{"formula": "Ga3AgAs2Se2", "sg": "P-4m2", "xc": "ML-DFT (r2SCAN)", "E_ZPE [meV/atom]": 29}
{"formula": "Ni2Mg3H12", "sg": "P-3m1", "xc": "ML-DFT (r2SCAN)", "E_coh (SOC) [eV per atom]": 2.6}